TaSrF7 (space group P2_1/c) / ML-r2SCAN meta-GGA / hole effective mass: 19.6 m₀
MgCo2Zn (space group Pmma), Co vacancy (V(Co)) diffusion, path: the easiest / ML-r2SCAN on a learned potential's paths / migration barrier: 1.16 eV
CdHg3Mg4Li8P8 (space group P-4), temperature: 300 / ML-r2SCAN meta-GGA / κL (avg., isotopically pure, 300 K, r2SCAN-BTE): 1.47 W m-1 K-1
TaZn6Sb17O48 (space group C2) / ML-HSE06 hybrid DFT / formation energy: -1.41 eV per atom
YInO3/CaSnO3 interface on LaYO3(001) / an ML model of a dielectric-dependent hybrid+SOC (remark: this method failed a lab check) / band offset VBM(YInO3) − VBM(CaSnO3): 0.72 eV
K2Cl3 (space group I41md) / ML-r2SCAN+rVV10 / hole effective mass: 5.4 m₀
Pb0.09375Ge0.90625/Ge interface on Ge(110) / ML-HSE06+SOC (remark: this method failed a lab check) / band offset VBM(Ge0.90625Pb0.09375) − VBM(Ge): 0.21 eV
Na3H5Se4O16 (space group P1) / ML-HSE06 hybrid DFT / predicted Eg: 5.73 eV
FeBa2Y2Si2O10 (space group P2_1/c) / ML-r2SCAN+U / electron band mass: 12.3 m₀
K8As2Te (space group Immm) / ML-r2SCAN+rVV10 / electron band mass: 0.217 m₀
Ga4AgRhY2 (space group Amm2) / ML-r2SCAN meta-GGA / unscreened plasma frequency: 3.76 eV
MnNb15C16 (space group Im-3m) / ML-r2SCAN meta-GGA / unscreened plasma frequency: 4.74 eV
Sr2BScO5 (space group Pna2_1) / ML-r2SCAN meta-GGA / predicted Eg: 4.46 eV
wurtzite-stannite CdCu2SiS4, Cd–Cu antisite pair, charge: 0 / ML-r2SCAN meta-GGA / formation energy of a pair of neighbouring anti-site defects: 0.44 eV
GeBiTe3 (space group R3m) / ML-r2SCAN+D4 / bulk modulus: 28.0 GPa
a-HfO2–largely disordered AgZr interface / ML-r2SCAN meta-GGA (remark: a learned potential made the glass) / W_sep (unrelaxed): 3.02 J/m2
Hf2TiO6 (space group P321), interstitial Ti / ML-r2SCAN with HSE06 band edges (remark: further charges may be stable) / charge-state transition level (+/0) referenced to the VBM: 4.21 eV
RbKCeF6 (space group P-31c), F migration by the vacancy mechanism, charge: -1, path: the easiest / ML-HSE06 on a learned potential's paths / migration barrier: 0.29 eV
Zr7SnNi15HgO32 (space group Cm) / ML-r2SCAN+U / G: 65 GPa
amorphous Ti67B24Ta9 / ML-r2SCAN meta-GGA (remark: a learned potential made the glass) / mass density: 5.82 g/cm³
Pt2LaSr (space group Amm2) / ML-r2SCAN meta-GGA / bulk modulus: 70 GPa
R-3 Ba2BiSbO6(11-20) on P-3m1 SrZn2P2(0001) / ML-r2SCAN+rVV10 with HSE06 band edges / band offset VBM(Ba2BiSbO6) − VBM(SrZn2P2): -1.49 eV
AlPtHfLi (210) (space group F-43m) / ML-r2SCAN meta-GGA / surface energy: 2.00 J/m2
Mg9W12O2H2S24Br16 (space group P3) / ML-HSE06 hybrid DFT / predicted Eg: 2.23 eV